Calculated results with some random noise added

Calculations on Si on Al's site next to Si on Al's site in zinc-blende AlAs with approximate HSE06 yield a binding energy with pair and constituents neutral of 0.05 eV.